Machine-learning estimates, not calculations

crystal; method; remark; interfacial work of separation [J/m²]
Fd-3m LaPt2(110) on P63/mmc Nb2GaC(10-10); ML-r2SCAN+rVV10; -; 2.31
Pm-3m TiRu(110) on I-42d AgInSe2(101); ML-r2SCAN+rVV10; this method failed a lab check: work of separation; 2.39
tetragonal CaZnF4(101)/rhombohedral RbNdSe2(10-14) interface; ML-r2SCAN+rVV10; -; 0.86
tetragonal Pd4S(001)/orthorhombic Sr2Sn(100) interface; ML-r2SCAN+rVV10; this method failed a lab check: work of separation; 2.77
cubic Pb(111)/hexagonal CaAgP(0001) interface; ML-r2SCAN+rVV10; this method failed a lab check: work of separation; 0.82
R-3m B6P(0001) on R-3m B6As(0001); ML-r2SCAN+rVV10; -; 5.75
P213 FeSi(100) on Fm-3m CaTe(100); ML-r2SCAN+rVV10; -; 1.51
cubic NdPt2(100)/hexagonal Zr5Ge3(10-10) interface; ML-r2SCAN+rVV10; -; 3.53
cubic TmTl(110)/orthorhombic Si2N2O(110) interface; ML-r2SCAN+rVV10; this method failed a lab check: work of separation; 2.24
tetragonal Mg2NF(001)/rhombohedral TlBiS2(0001) interface; ML-r2SCAN+rVV10; -; 0.28
cubic Bi2Ir2O7(110)/tetragonal ZrS(001) interface; ML-r2SCAN+rVV10; -; 1.9
monoclinic Bi2In4S9(001)/cubic PbSe(110) interface; ML-r2SCAN+rVV10; -; 0.58
cubic Mo(111)/trigonal BeF2(10-10) interface; ML-r2SCAN+rVV10; this method failed a lab check: work of separation; 0.8
P63/m Ti3Se4(11-20) on Cmcm TiSi2(001); ML-r2SCAN+rVV10; -; 0.94
cubic NbN(100)/orthorhombic Cs2P3(001) interface; ML-r2SCAN+rVV10; this method failed a lab check: work of separation; 0.36
orthorhombic Y4C5(100)/rhombohedral Bi2Se3(0001) interface; ML-r2SCAN+rVV10; this method failed a lab check: work of separation; 1.18
Ni(111) on a Ti2N(101) substrate; ML-r2SCAN+rVV10; this method has passed no lab check, and failed one on pairs that react; 3.57
cubic CoSi2(110)/cubic HfIr3(111) interface; ML-r2SCAN+rVV10; -; 4.61
Ba(110) on a TaC(110) substrate; ML-r2SCAN+rVV10; this method has passed no lab check, and failed one on pairs that react; 2.56
tetragonal BAsO4(100)/monoclinic Ag2SiS3(001) interface; ML-r2SCAN+rVV10; -; 0.26
cubic CoSi(110)/trigonal IrGe4(0001) interface; ML-r2SCAN+rVV10; -; 2.43
cubic PaAs(100)/tetragonal CuGaSe2(110) interface; ML-r2SCAN+rVV10; this method failed a lab check: work of separation; 1.26
hexagonal MgB2(0001)/cubic ScSe(100) interface; ML-r2SCAN+rVV10; -; 3.07
rhombohedral Ni3Se2(01-12)/cubic InP(110) interface; ML-r2SCAN+rVV10; this method failed a lab check: work of separation; 1.36